Machine-learning estimates for known or invented materials (not calculations):

Calculations on BeGeLi2O4 [I-4] with ML-r2SCAN, quasi-harmonic to first order yield an α_V/3 at 300 K (r2SCAN) of 9.2 ppm/K. With ML-r²SCAN, we obtain for MnN [Fm-3m] a mean linear CTE at 300 K of 9.6 ppm/K. With ML-r2SCAN, quasi-harmonic to first order, we obtain for AlGe5Sr3Zn [Immm] an α_V/3 at 300 K (r2SCAN) of 17.6 ppm/K. With ML-r2SCAN, quasi-harmonic to first order, we obtain for LaRu7Y7 [P21/c] an α_V/3 at 300 K (r2SCAN) of 8.6 ppm/K. With ML-r²SCAN, we obtain for Hf5Se4 [Pm] a mean linear CTE at 300 K of 9.3 ppm/K. With ML-r2SCAN, quasi-harmonic to first order, we obtain for GdILi2O6 [R-3] an α_V/3 at 300 K (r2SCAN) of 12.0 ppm/K. With ML-r2SCAN, quasi-harmonic to first order, we obtain for Fe3MnSn2 [P-3m1] an α_V/3 at 300 K (r2SCAN) of 17.9 ppm/K. Calculations on Cu6Si3Tl3Y8 [P63/mmc] with ML-r2SCAN, quasi-harmonic to first order yield an α_V/3 at 300 K (r2SCAN) of 13.0 ppm/K. Calculations on MgN2Y5 [Fm-3m] with ML-r²SCAN yield a mean linear CTE at 300 K of 9.0 ppm/K. With ML-r2SCAN, quasi-harmonic to first order, we obtain for CoZn3 [Pnma] an α_V/3 at 300 K (r2SCAN) of 17.5 ppm/K. Calculations on Fe4W3 [Immm] with ML-r²SCAN yield a mean linear CTE at 300 K of 6.9 ppm/K. With ML-r2SCAN+rVV10, we obtain for Fe4Mn4S7Se2 [C2] a mean linear CTE at 300 K of 7.0 ppm/K. Calculations on CdSiAsP [Cc] with ML-r²SCAN yield a mean linear CTE at 300 K of 5.5 ppm/K. With ML-r2SCAN, quasi-harmonic to first order, we obtain for CaY2Te4 [P2/m] an α_V/3 at 300 K (r2SCAN) of 12.5 ppm/K. Calculations on BiFe3Ge6Mo2O18 [P4/mbm] with ML-r²SCAN yield a mean linear CTE at 300 K of 5.3 ppm/K. With ML-r2SCAN, quasi-harmonic to first order, we obtain for BaNi9 [P-3] an α_V/3 at 300 K (r2SCAN) of 13.2 ppm/K.